Task: estimate the ML-r2SCAN result for Y4AgPb2Bi (P-6m2).
Answer: volume-normalised absorption cross-section of a small spherical particle in water over 400–700 nm 14.8 μm²/μm³